Estimated by a model fitted to DFT

Formula & Method & Remark & Result \\
\hline
Sb(0001) on AlN(10−10) (wurtzite structure) & surrogate r2SCAN+rVV10 & this method failed its lab check & interfacial cleavage energy 0.7 J/m^2 \\
β-ThCl$_4$(101)/zircon-type TaBO$_4$(110) stack & surrogate r2SCAN+rVV10 & - & work of separation (WoS) 0.4 J/m^2 \\
cubic CoSi$_2$(111)/hexagonal Na$_3$As(0001) stack & surrogate r2SCAN+rVV10 & this method failed a lab check: work of separation & work of separation (WoS) 0.92 J/m^2 \\
trigonal Ta$_2$C(0001)/L12 NbIr$_3$(111) stack & surrogate r2SCAN+rVV10 & - & work of separation (WoS) 6.08 J/m^2 \\
hexagonal Ti$_3$Se$_4$(10-10)/orthorhombic Sb$_2$Se$_3$(100) stack & surrogate r2SCAN+rVV10 & this method failed a lab check: work of separation & work of separation (WoS) 0.9 J/m^2 \\
WC-type MoP(10-10)/cubic BP(110) stack & surrogate r2SCAN+rVV10 & this method failed a lab check: work of separation & work of separation (WoS) 1.93 J/m^2 \\
fcc Ag(110)/tetragonal AgLaOS(001) stack & surrogate r2SCAN+rVV10 & this method failed a lab check: work of separation & work of separation (WoS) 1.67 J/m^2 \\
interface between Ni(001) and α-MoB-structured WB(110) & surrogate r2SCAN+rVV10 & this method has passed no lab check, and failed one on pairs that react & interfacial cleavage energy 4.32 J/m^2 \\
cubic YH$_2$(111)/trigonal Ag$_2$F(01-11) stack & surrogate r2SCAN+rVV10 & - & work of separation (WoS) 2.5 J/m^2 \\
SiO$_2$(101) (I-42d)/cubic K$_2$SiF$_6$(111) stack & surrogate r2SCAN+rVV10 & - & work of separation (WoS) 0.25 J/m^2 \\
cubic Ba$_3$SnO(110)/tetragonal BiOF(001) stack & surrogate r2SCAN+rVV10 & this method failed a lab check: work of separation & work of separation (WoS) 0.62 J/m^2 \\
monoclinic CuAl(001)/tetragonal SmSF(001) stack & surrogate r2SCAN+rVV10 & this method failed a lab check: work of separation & work of separation (WoS) 1.32 J/m^2 \\